These calculated values have been blurred a little, so none is exact.

Next is Sc in place of Al or Ga at the interface of AlN on GaN(0001) (0.71×10¹⁴ per cm²), where approximate DFT-r2SCAN puts the shift of the VBO and CBO (AlN − GaN) at 0.02 eV.
Based on approximate DFT-HSE06, the maximum E_saddle among steps that move the dopant for diffusion of the F_O-V_O complex in wurtzite BeO (q=+3) (remark: The guest and the vacancy have formal charges of one sign, so they may repel, and be kept together only by the definition) is estimated at about 1.23 eV.
When migration of the W interstitial in hexagonal La2O3 (q=+2) is treated with approximate DFT-r2SCAN, the three-dimensional diffusion barrier (upper limit) is 2.98 eV.
The short answer is that the approximate r2SCAN (VASP, unrelaxed, k points: 4) dopant segregation energy referenced to the bulk for B for Ge in plane 5 (site 3, with 1 Ge and 3 Si as neighbours) at a contact of amorphous Ti0.50(Si,Ge)0.50 on Si0.5Ge0.5, sample 4 is -0.30 eV.
The three-dimensional diffusion barrier (upper limit) for diffusion of the N_O-V_O complex in zircon-type HfSiO4 (q=-1) (remark: At the highest saddle the closed shell isn't the lowest electronic state), according to approximate DFT-r2SCAN, is 4.08 eV.
At the approximate DFT-r2SCAN level, the ε(-2/-3) − Ev for Be on Ga's site next to Li on Ga's site in β-Ga2O3 (C2/m) is 1.62 eV.
The approximate r2SCAN (Ansatz, unrelaxed) functional places the dopant segregation energy referenced to the bulk for B substituting for Si in atomic layer 2 of the interface between amorphous Ti0.50Si0.50 and Si (site 4, coordinated by 1 Ti and 4 Si, sample 7) at -0.09 eV.
For diffusion of the Mn_Pt-V_Pt complex in fcc Pt (remark: In r2SCAN the guest polarises the host, so that the supercell has 16 Bohr magnetons at the lowest form, and 8 at the saddle), approximate DFT-r2SCAN gives the diffusion activation energy as 2.01 eV.
If approximate DFT-HSE06 is used for a complex of C substituting for S and F substituting for S in 2H-MoS2 (remark: at or just beyond a band edge in HSE06), the resulting ε(-2/-3) − Ev is about 1.5 eV.
